These calculated values have been blurred a little, so none is exact.

Entry for the V_Mg-V_Mg associate in magnesium oxide (remark: the host may rearrange around v_Mg–v_Mg(+1); a lower state of v_Mg–v_Mg(+1) may be missing): approximate HSE binding energy (positive if they attract) (v_Mg(0) + v_Mg(+1) → v_Mg–v_Mg(+1)) = about 1.0 eV.
According to approximate HSE, the binding energy (positive if they attract) (Fermi level at mid-gap) for the Al_Hf-Li_i associate in monoclinic hafnium oxide (P2_1/c, No. 14) equals about 1.25 eV.
The entry for Cl on C's site next to a vacancy of C in 4H-SiC (P63mc) (remark: Cl_C–v_C(+1) has rearranged away from the named sites) records the approximate HSE binding energy (positive if they attract) (Fermi level at mid-gap) as 1.99 eV.
With exchange and correlation described by approximate HSE, the binding energy (positive if they attract) (Fermi level at the conduction band's bottom) for the O_N-S_N associate in cubic boron nitride is 1.39 eV.
The approximate HSE data give the binding energy (positive if they attract) (In_Ga(0) + In_Ga(0) → In_Ga–In_Ga(0)) for the In_Ga-In_Ga associate in gallium arsenide as 0.1 eV.
Using approximate HSE, we find that the binding energy (positive if they attract) (N_O(+3) + Si_Hf(0) → N_O–Si_Hf(+3)) for the N_O-Si_Hf associate in o-hafnium oxide (Pca2_1, No. 29) is 2.30 eV.
As for the Ti_Ga-O_i associate in monoclinic gallium oxide, the binding energy (positive if they attract) (Ti_Ga(+1) + O_i(0) → Ti_Ga–O_i(+1)) with approximate HSE comes out at 0.29 eV.
For the binding energy (positive if they attract) (C_i(0) + O_i(-2) → C_i–O_i(-2)) for interstitial C next to interstitial O in 4H-SiC (P63mc), the approximate HSE value is about 1.54 eV.
In this work, the binding energy (positive if they attract) (Ca_Ga(-1) + Ca_Ga(0) → Ca_Ga–Ca_Ga(-1)) for the Ca_Ga-Ca_Ga associate in gallium nitride at the approximate r²SCAN level is -0.09 eV.
With exchange and correlation described by approximate HSE, the binding energy (positive if they attract) (Fermi level at mid-gap) for the V_Te-H_i associate in cadmium telluride is about 0.64 eV.
The entry for the S_As-S_As associate in gallium arsenide records the approximate HSE binding energy (positive if they attract) (Fermi level at mid-gap) as -0.8 eV.
Applied to the Ti_Si-N_i associate in 4H-silicon carbide (remark: Ti_Si–N_i can rearrange into a lower defect; N_i can rearrange into a lower defect), approximate HSE gives the binding energy (positive if they attract) (Ti_Si(0) + N_i(-1) → Ti_Si–N_i(-1)) as 1.3 eV.
